A fitted model's guesses for possibly hypothetical materials (not simulated directly)

ML-r²SCAN run on Zr6ZnHf5 in Cmmm, #65 finished: compression modulus = 99 GPa
ML-r²SCAN run on BiCoWO6 in P-31c, #163 finished: ε∞ = 7.1
ML-r2SCAN+rVV10 run on amorphous Sb48As10Se42 (remark: a learned potential made the glass) finished: energy of formation ΔEf = -0.1 eV atom⁻¹
an ML model of a learned potential run on a-Ge0.19As0.13Sb0.17Te0.28Se0.23 finished: density ρ = 5.2 g/cm³
ML-r²SCAN run on Mg9Cu2Pd3Au8 in Immm, #71, Mg/Pd site exchange, charge: 0 finished: E_f (close antisite pair) = 0.4 eV
ML-r2SCAN+rVV10 run on Pd(001)/V2C(111) interface (remark: this method failed a lab check) finished: separation work = 4.2 J/m2
ML-r2SCAN+rVV10 run on CrSi26N27 in Cm finished: modulus of rigidity = 113 GPa
ML-r2SCAN with HSE06's shift run on a-Si0.33Zn0.32B0.19La0.16O1.505 (remark: a learned potential made the glass; this method failed a lab check) finished: estimated Tauc-plot optical bandgap = 5.3 eV
ML-r2SCAN+rVV10 run on Rb2GeCl2F4 in I4/mmm finished: estimated E_gap = 5.2 eV
an ML model of a dielectric-dependent hybrid+SOC run on β-Al0.5Ga1.5O3/β-Al1.25In0.5Ga0.25O3 on β-Al1.25In0.5Ga0.25O3(−201) (remark: this method failed a lab check) finished: conduction band lineup (β-Al1.25In0.5Ga0.25O3 measured from β-Al0.5Ga1.5O3) = 0.4 eV
ML-r2SCAN+rVV10 run on Mn(SH)Br in Pmn21 finished: formation energy = -0.8 eV atom⁻¹
ML-r2SCAN+rVV10 run on R-3m NaInSe2(01-12) on P21/c TaON(100), fit 2 (remark: this method failed a lab check) finished: ideal work of separation (W_sep) = 0.6 J/m2
an ML model of the study of a defect (r2SCAN, against HSE06's band edges) run on Cu3PSe4 in Pmn21, #31, interstitial La (remark: further charges may be stable) finished: E_f(defect) at EF = (EV + EC)/2 for the most favorable chemical potentials = 4.0 eV
ML-r2SCAN+rVV10 with HSE06 band edges run on I41/a CaWO4(112) on F-43m GaAs(110), fit 3 finished: valence band lineup (CaWO4 measured from GaAs) = -4.0 eV
ML-r2SCAN+rVV10 with HSE06 band edges run on film of C40 NbGe2(10-10) on ferroelectric orthorhombic HfO2(110) (remark: this method failed a lab check) finished: electron injection barrier = 2.0 eV
ML-r2SCAN with HSE06 band edges run on La4In2O9 in P21/c, #14, La on the In site (remark: further charges may be stable) finished: donor level (0/+) above Ev = 0.8 eV
ML-r²SCAN run on Zr0.46W0.18B0.36 metallic glass (remark: a learned potential made the glass) finished: energy of formation ΔEf = -0.2 eV atom⁻¹
ML-r²SCAN run on Cu(Mg) alloy at 850 K finished: Gibbs free energy of grain boundary segregation = -0.4 eV
ML-r²SCAN run on a-HfLaAlOxNy (Hf:La:Al = 70:22:8, O:N = 59:41) (remark: a learned potential made the glass) finished: static k value = 23
ML-r2SCAN+rVV10 run on a-Si0.18Sb0.12Se0.7 (remark: a learned potential made the glass) finished: Young's modulus E = 14 GPa
ML-r2SCAN, quasi-harmonic to first order run on Ba6Sb23Ge in Fm-3m, #225 finished: r²SCAN orientation-averaged coefficient of linear thermal expansion at room temperature = 18 10⁻⁶/K
ML-r2SCAN with HSE06's shift run on amorphous B52Si20Ca20Al8 oxide (remark: a learned potential made the glass; this method failed a lab check) finished: estimated Tauc-plot optical bandgap = 7.1 eV
ML-r²SCAN run on La2Pd3AgGa4 in P-4m2 finished: modulus of rigidity = 19 GPa
ML-r²SCAN run on (100)-oriented FeRhSi surface in Pnma, #62 finished: E_vac − EF = 4.2 eV
ML-HSE06+SOC run on In0.75Al0.25As0.625Sb0.375/InxAl1−xSb (x = 0.4375) heterojunction on a (110) InAs substrate (remark: this method failed a lab check) finished: valence band lineup (In0.75Al0.25As0.625Sb0.375 measured from In0.4375Al0.5625Sb) = -0.3 eV
ML-r2SCAN+rVV10 run on (10-1)-oriented K2ZnHgCl6 surface in P-1, #2 finished: surface energy per unit area = 0.3 J/m2
ML-BEEF-vdW, on RPBE's structures run on (10-11)-oriented IrO3 surface in P6322, #182 finished: adsorption energy ΔE_H calculated with the BEEF-vdW functional = -1.2 eV
ML-HSE run on Sn3Al3AgS8 in P222, #16 finished: estimated E_gap = 1.7 eV
ML-r2SCAN+rVV10 run on a-HfAlYOxNy (Hf:Al:Y = 64:21:15, O:N = 63:37) (remark: a learned potential made the glass) finished: energy of formation ΔEf = -2.9 eV atom⁻¹
ML-r²SCAN run on crystalline CdNb on a SiO2 substrate (remark: a learned potential made the glass) finished: W_sep (unrelaxed) = 0.8 J/m2
ML-r²SCAN run on AuGaSe2 in R-3m, #166 (remark: without LO-TO splitting) finished: ω_max(Γ) = 281 cm^-1
ML-HSE06+SOC run on ZnxCd1−xTe (x = 0.1875)/Hg0.5Mg0.5S0.25Te0.75 heterojunction on a (001) CdTe substrate (remark: this method failed a lab check) finished: valence band lineup (Zn0.1875Cd0.8125Te measured from Hg0.5Mg0.5S0.25Te0.75) = 0.1 eV